# Machine-learning estimates for real and hypothetical materials (not calculations)

Crystal & Space group & Method & Young's modulus [GPa] \\
\hline
monoclinic LuCu$_2$Bi$_2$O$_4$S$_2$ & Pm, #6 & ML-r²SCAN+rVV10 & 104 \\
rhombohedral intermetallic Zr$_6$Zn$_2$Fe$_3$Ir$_{15}$ & R3m, #160 & ML-DFT (r2SCAN) & 277 \\
ZnTe4RuPt3 & P-3m1 & ML-DFT (r2SCAN) & 100 \\
TiSc5N6 & C2/m & ML-DFT-PBEsol & 430 \\
monoclinic intermetallic HfPu$_5$Ru$_6$ & C2/m, #12 & ML-r²SCAN+rVV10 & 118 \\
rhombohedral strontium lanthanum indium selenide SrLa$_{12}$InSe$_{13}$ & R3m, #160 & ML-r²SCAN+rVV10 & 86 \\
rhombohedral manganese chromium molybdenum carbide MnCrMoC$_4$ & R3m, #160 & ML-DFT (r2SCAN) & 456 \\
triclinic La$_2$Ge$_2$Bi$_4$S$_4$O$_{13}$ & P$\bar{1}$, #2 & ML-r²SCAN+rVV10 & 75 \\